Estimates for ideal, clean interfaces

1. Cd(0001) coating on O-terminated PtCoO2(0001): estimated r²SCAN+rVV10 (remark: this method has passed no lab check, and failed one on pairs that react) work of separation 2.37 J m-2
2. film of orthorhombic Nb3B4(101) on orthorhombic BaH2(011): estimated r²SCAN+rVV10 (remark: this method failed a lab check: work of separation) work of separation 1.76 J m-2